# Surrogate-model predictions for known or invented materials

Task: estimate the ML-r2SCAN+rVV10 result for Zr2Be3Si2Te7Se4 in P21212.
Answer: elastic constant (C44) 14.1 GPa

Q: What does ML-r2SCAN+U give for SrCaMnTiO6 in P21?
A: The elastic constant (C44) is 112.9 GPa.

Task: estimate the ML-DFT-r2SCAN result for KZn3F9 in P21/m.
Answer: elastic constant (C44) 24.1 GPa

Q: What does ML-r2SCAN+rVV10 give for Ga12Sb4AsP7 in P-3m1?
A: The elastic constant (C44) is 43.4 GPa.

Q: What does ML-r2SCAN+U give for VCu2Ca2F12 in No. 2?
A: The elastic constant (C44) is 23.6 GPa.

Q: What does ML-DFT-r2SCAN give for ZnPtTi2 in No. 11?
A: The elastic constant (C44) is 69.5 GPa.

Task: estimate the ML-DFT-r2SCAN result for HfAc2O5 in No. 6.
Answer: elastic constant (C44) 55.0 GPa

Task: estimate the ML-DFT-r2SCAN result for Ba2YBAu in No. 123.
Answer: elastic constant (C44) 11.1 GPa

Task: estimate the ML-DFT-r2SCAN result for Fe2CuPd3Y2 in No. 156.
Answer: elastic constant (C44) 35.5 GPa

Task: estimate the ML-DFT-r2SCAN result for Bi2Pt3Ti3 in No. 71.
Answer: elastic constant (C44) 23.7 GPa

Task: estimate the ML-DFT-r2SCAN result for Ba2Pt2InZr3 in Cm.
Answer: elastic constant (C44) 29.4 GPa

Q: What does ML-DFT-r2SCAN give for TbGeO3Cl in No. 12?
A: The elastic constant (C44) is 31.1 GPa.

Q: What does ML-r2SCAN+rVV10 give for K2TiBr6 in Fm-3m?
A: The elastic constant (C44) is 9.3 GPa.

Q: What does ML-DFT-r2SCAN give for Sc4ZrN2 in R3m?
A: The elastic constant (C44) is 23.4 GPa.

Task: estimate the ML-DFT-r2SCAN result for Ti3V8Ga in Cm.
Answer: elastic constant (C44) 30.6 GPa

Q: What does ML-DFT-r2SCAN give for In4Cu5Ge in No. 148?
A: The elastic constant (C44) is 33.1 GPa.

Task: estimate the ML-DFT-r2SCAN result for YMg2Ni in Cmcm.
Answer: elastic constant (C44) 36.1 GPa

Task: estimate the ML-DFT-r2SCAN result for GaZr2P3O12 in No. 167.
Answer: elastic constant (C44) 56.8 GPa

Q: What does ML-r2SCAN+rVV10 give for ZnSrS2 in No. 127?
A: The elastic constant (C44) is 20.0 GPa.

Q: What does ML-DFT-r2SCAN give for Nb5Si9Mo5As6 in C2?
A: The elastic constant (C44) is 134.1 GPa.

Task: estimate the ML-DFT-r2SCAN result for Sc3Al2Zn4Fe7Pt6 in Cm.
Answer: elastic constant (C44) 61.5 GPa

Task: estimate the ML-r2SCAN+U and HSE06 result for Cd2Pd3O8 in C2/m.
Answer: elastic constant (C44) 57.5 GPa

Task: estimate the ML-DFT-r2SCAN result for FeGa3ZnGd2Si in No. 65.
Answer: elastic constant (C44) 55.1 GPa

Q: What does ML-r2SCAN+U and HSE06 give for V3CoO9 in No. 9?
A: The elastic constant (C44) is 28.6 GPa.